# Approximate values from a learned model for real and hypothetical materials (not first-principles results)

| crystal | symmetry | functional | result |
|---|---|---|---|
| Sc14Al8Pd19Pb3 | Fm-3m, #225 | ML-r2SCAN meta-GGA | plasma frequency 2.41 eV |
| Ca3Se2S | Immm | ML-r²SCAN and r²SCAN+rVV10 | static dielectric constant 10.9 |